compound & space group & system & method & remark & result \\
\hline
ScMn$_2$Re$_2$Ag(001) slab & P4/mmm, No. 123 & - & ML-r2SCAN & - & E$_{ads}$(N) from r2SCAN -1.69 eV \\
InAs$_{0.8125}$P$_{0.1875}$/In$_{0.0625}$Al$_{0.9375}$As interface, (001) orientation, at the in-plane lattice constant of GaSb & - & - & ML-HSE06 with spin–orbit coupling & this method failed a lab check & E$_c$(In$_{0.0625}$Al$_{0.9375}$As) - E$_c$(InAs$_{0.8125}$P$_{0.1875}$) 0.77 eV \\
Si$_{0.3125}$Ge$_{0.6875}$/Si$_{0.46875}$Ge$_{0.53125}$ interface, (001) orientation, at the in-plane lattice constant of Si & - & - & ML-HSE06 with spin–orbit coupling & this method failed a lab check & E$_c$(Si$_{0.46875}$Ge$_{0.53125}$) - E$_c$(Si$_{0.3125}$Ge$_{0.6875}$) -0.06 eV \\
Eu$_2$Cu$_3$AgSb$_4$ & P$\bar{4}$m2, No. 115 & - & ML-r²SCAN+rVV10 & - & ω$_p$ 3.99 eV \\
Lu$_{0.54}$Si$_{0.46}$O$_{1.73}$ glass & - & - & ML-r²SCAN+rVV10 & a learned potential made the glass & elastic modulus 96 GPa \\
MgZn8In4CuNi3 & R3 & - & ML-r2SCAN & - & ω$_p$ 4.89 eV \\
BaSr3La4Mn4Al4O24 & P4/nmm & - & ML-r²SCAN+rVV10 & - & hole effective mass 1.83 m_0 \\
Si$_{0.40625}$Ge$_{0.53125}$Sn$_{0.0625}$/GaAs interface, (001) orientation, at the in-plane lattice constant of GaAs$_{0.8125}$Sb$_{0.1875}$ & - & - & ML-HSE06 with spin–orbit coupling & this method failed a lab check & E$_c$(GaAs) - E$_c$(Si$_{0.40625}$Ge$_{0.53125}$Sn$_{0.0625}$) 0.08 eV \\
BiGaSe$_3$ & Ama2, No. 40 & Ga$_\text{Bi}$ & ML-r²SCAN with HSE06 band edges & further charges may be stable & donor level (0/+) above E$_v$ 0.19 eV \\
TlNi$_2$Te$_2$ & I4/mmm, No. 139 & - & ML-r2SCAN & without LO-TO splitting & highest-frequency Γ mode without LO–TO splitting 207 1/cm \\
Bi$_2$Te$_3$(0001) covered by LaAsTe(001) & - & - & ML-r²SCAN+rVV10 & this method failed a lab check & work of separation per unit area 0.49 J/m2 \\
Zn$_2$InGa$_3$Ni$_6$ & P4/mmm, No. 123 & - & ML-r2SCAN & - & predicted band gap 0.00 eV \\
K$_3$In$_2$Ga$_5$As$_8$ & P23, No. 195 & V$_\text{Ga}$, in the growth that favours it most & ML-r²SCAN+rVV10 with HSE06 band edges & further charges may be stable & defect formation enthalpy with the Fermi energy at midgap 1.67 eV \\
Ge$_{0.16}$Te$_{0.54}$S$_{0.3}$ glass & - & - & ML-r²SCAN with HSE06's shift & a learned potential made the glass; this method failed a lab check & predicted optical band gap (Tauc) 0.80 eV \\
BaSi$_3$SnSe$_4$S$_5$ & P2$_1$, No. 4 & - & ML-r²SCAN and r²SCAN+rVV10 & - & ε$_{inf}$ 5.31 \\
Ca$_4$Ta$_2$O$_9$(10$\bar{1}$1) slab & P6$_3$/m, No. 176 & from the bulk band edges & ML-HSE06 & - & valence band maximum below the vacuum level 6.38 eV \\